Surrogate-model predictions for known or invented materials (not simulated directly)

an ML model of the study of a defect (r²SCAN+rVV10, against HSE06's band edges) run on BaHg2Te3 (R3c), H(i) defect (remark: further charges may be stable) finished: defect formation enthalpy at mid-gap EF under the growth conditions most favourable to the defect = 1.35 eV
ML-r2SCAN run on Ti3Pd5 on GaN(000-1) finished: interfacial energy γ = 0.83 J m⁻²
ML-r2SCAN run on Sr12Mg23Zn2Ge23 (R-3m) finished: E_form = -0.49 eV/atom
ML-r2SCAN run on PtGeO4 (Cmmm) finished: modulus of rigidity (G) = 112 GPa
ML-r2SCAN run on non-crystalline silicon-tellurium-selenium (21 at.% Si, 37 at.% Te and 42 at.% Se) (remark: a learned potential made the glass) finished: low-frequency dielectric constant = 10.9
ML-r²SCAN+U+rVV10 run on K3RbFe3CoF12 (P-1) finished: hole effective mass mh* = 29.8 m0
ML-r²SCAN+rVV10 run on amorphous Sr61Ba21Nb18 oxide (remark: a learned potential made the glass) finished: ΔEf = -3.03 eV/atom
ML-r2SCAN run on Mo3B4O15 (Pm), T = 300 K finished: monoisotopic lattice thermal conductivity = 2.24 W m-1 K-1
ML-HSE06 + spin-orbit coupling run on In0.625Ga0.375As/AlSb on InP(001) (remark: this method failed a lab check) finished: CBM of the second layer relative to the first layer = 0.93 eV
ML-r²SCAN+rVV10 run on Sb2Se2BrCl (P3m1) finished: CBM effective mass = 0.32 m0
ML-r2SCAN run on HfSiO4 (P21), (102) surface, from the bulk band edges finished: IP = 7.77 eV
ML-r2SCAN run on YGe2TaO8 (I-4m2) finished: modulus of rigidity (G) = 86 GPa
ML-r²SCAN+rVV10 with HSE06 band edges run on Ga2Te5(100) [I4/m] contacted by Pd(110) [Fm-3m], coincidence cell 3 (remark: this method failed a lab check) finished: electron barrier height = 1.01 eV
ML-r²SCAN+rVV10 run on Hf4In2ScN2 (P6_3/mmc) finished: E_form = -1.12 eV/atom
ML-r2SCAN run on Fe2As3(11-1) surface (C2/c) finished: ΔE_F* (r2SCAN) = -0.34 eV
ML-r2SCAN run on LaZnS2F(100) surface (Pnma) finished: surface energy γ = 0.62 J m⁻²
ML-r2SCAN run on largely disordered W3Ni electrode on a-Al2O3, with 2 O/nm² at the interface (remark: a learned potential made the glass) finished: unrelaxed work of adhesion = 2.34 J m⁻²
ML-r2SCAN run on Te3MgSi2 (P4/mmm) finished: bulk modulus B = 57 GPa
ML-r²SCAN+rVV10 run on P63/mmc TaS2(0001) on Cmme Pb2OClF(010) (remark: this method failed a lab check) finished: ideal work of separation (W_sep) = 0.24 J m⁻²
ML-r2SCAN run on La3NiWO6S3(11-20) surface (P6_3/m) finished: surface energy γ = 0.78 J m⁻²
ML-DD-RSH-CAM run on RbNdMo2O8 (Pbcn), Zr(Nd) defect (remark: further charges may be stable; 4f levels left out) finished: acceptor ionization energy (0/-1) = 7.02 eV
ML-r²SCAN+rVV10 run on Ba2PtP2 (C2/m) finished: E_form = -1.19 eV/atom
ML-r²SCAN+U run on MnMo(AsO4)2 (I-4m2), T = 300 K finished: monoisotopic lattice thermal conductivity = 5.5 W m-1 K-1
ML-r2SCAN run on ordered Mo0.5W0.5PtRhO6 (R3m) finished: modulus of rigidity (G) = 93 GPa